Estimated by a model fitted to DFT

When vacancy-mediated vanadium diffusion on the Si sublattice in Si [Fd-3m] (diamond-cubic, q=+2) is calculated with estimated HSE06 hybrid DFT, the migration barrier is 1.96 eV.